compound, symmetry, functional, result
Tl6Si2GeTeO2, P-1, "ML-r2SCAN+rVV10, quasi-harmonic to first order", r2SCAN-calculated average linear thermal expansivity at T = 300 K 21.0 ×10⁻⁶ K⁻¹
Mo3As7PPd21, P-4m2, "ML-r2SCAN, quasi-harmonic to first order", r2SCAN-calculated average linear thermal expansivity at T = 300 K 11.3 ×10⁻⁶ K⁻¹
Ba4Sr2Sb6Pt3, #12, ML-r2SCAN, mean linear CTE at 300 K 14.5 ×10⁻⁶ K⁻¹
Ba4GeO, #15, "ML-r2SCAN, quasi-harmonic to first order", r2SCAN-calculated average linear thermal expansivity at T = 300 K 18.3 ×10⁻⁶ K⁻¹
Ti2LiAs3, #63, "ML-r2SCAN, quasi-harmonic to first order", r2SCAN-calculated average linear thermal expansivity at T = 300 K 14.4 ×10⁻⁶ K⁻¹
V2AlMnB4, #166, ML-r2SCAN, mean linear CTE at 300 K 7.1 ×10⁻⁶ K⁻¹
Sn3Cu4Zn8Th2Ba4Ge, #194, "ML-r2SCAN, quasi-harmonic to first order", r2SCAN-calculated average linear thermal expansivity at T = 300 K 15.9 ×10⁻⁶ K⁻¹
Ga9Ti14Hf7, #28, ML-r2SCAN, mean linear CTE at 300 K 8.7 ×10⁻⁶ K⁻¹